# Predictions of a model fitted to DFT for known or invented materials (not simulated directly)

ML-r2SCAN gives Cs3AuGe4 (R-3m) a predicted band gap with spin-orbit coupling of 1.08 eV.